These calculated values have been blurred a little, so none is exact.

The approximate DFT (r2SCAN) result for the migration barrier (in all three dimensions) of Mo migration by the interstitial mechanism in GaAs (F-43m, zinc-blende, charge 0) (remark: If the spin changes on the way, to 4 unpaired electrons, the barrier in r2SCAN could be as low as 1.26 eV; If the spin changes on the way, to 4 unpaired electrons, the barrier in HSE06 could be as low as 1.27 eV; If the spin changes on the way, to 2 unpaired electrons, the barrier in r2SCAN in the smaller cell could be as low as 1.69 eV) is about 1.90 eV.
Applied to Agᵢ migration in cubic C (No. 227, diamond-cubic, q = +1), approximate hybrid DFT (HSE06) gives the migration barrier (in all three dimensions) as 3.79 eV.
Method: approximate DFT (r2SCAN); property: migration barrier (in all three dimensions); structure: vacancy-assisted diffusion of substitutional vanadium on Rh sites in cubic Rh (No. 225, fcc); value: 1.78 eV.
The approximate hybrid DFT (HSE06) value of the migration barrier (within the (1 0 0) plane) for Liᵢ migration in monoclinic HfO₂ (No. 14, monoclinic, q = +1) is 1.3 eV.
For B migration by the interstitial mechanism in La2O3 (P-3m1, hexagonal, charge +3) (remark: The lowest form's or the saddle's largest moves, in the smaller cell and then in HSE06, add up to over 0.8 Å, so HSE06's value is less sure), the migration barrier (within the (0 0 1) plane) expected from approximate DFT (r2SCAN) is about 0.9 eV.
With exchange and correlation described by approximate DFT (r2SCAN), the migration barrier (in all three dimensions) for Coᵢ migration in cubic MgO (No. 225, rock-salt, q = 0, unpaired electrons: 1) is about 0.26 eV.
The short answer is that the approximate hybrid DFT (HSE06) migration barrier (along [0 0 1]) for Taᵢ migration in tetragonal GeO₂ (No. 136, rutile, q = +3) is about 3.46 eV.
Question: For Mg migration by the vacancy mechanism in Ir (Fm-3m, fcc, on Ir's site, paired with a vacancy of Ir), what is the migration barrier (in all three dimensions) in approximate DFT (r2SCAN)? Answer: about 3.0 eV.
Next is Cl migration by the interstitial mechanism in ZnS (F-43m, zinc-blende, charge -1), where approximate DFT (r2SCAN) puts the migration barrier (in all three dimensions) at 0.81 eV.
Modelling Hᵢ migration in hexagonal BN (No. 194, hexagonal, q = +1) with approximate DFT (r2SCAN), one finds that the migration barrier (within the (0 0 1) plane) is about 0.82 eV.
The approximate DFT (r2SCAN) prediction for the migration barrier (along [0 0 1]) of vacancy-assisted diffusion of substitutional Sc on Hf sites in monoclinic HfO₂ (No. 14, monoclinic, q = -5) (remark: The guest and the vacancy have formal charges of one sign, so they may repel, and be kept together only by the definition) is about 2.1 eV.
Checked the approximate hybrid DFT (HSE06) migration barrier (in all three dimensions) for Zn migration by the interstitial mechanism in Sc2O3 (Ia-3, bixbyite, charge 0) and got 0.7 eV.
The migration barrier (along [0 1 0]) obtained with approximate hybrid DFT (HSE06) for Niᵢ migration in monoclinic Al₂O₃ (No. 12, θ-phase, q = 0) is about 0.2 eV.
Question: For Liᵢ migration in cubic ZnS (No. 216, zinc-blende, q = +1), what is the migration barrier (in all three dimensions) in approximate hybrid DFT (HSE06)? Answer: about 0.57 eV.
[approximate hybrid DFT (HSE06)] The migration barrier (within the (0 0 1) plane) for Naᵢ migration in hexagonal MoS₂ (No. 194, bulk 2H, q = +1) (remark: r2SCAN's barrier changed by -0.16 eV from the smaller supercell to the larger, so it may not be converged in the cell's size) is about 0.92 eV.
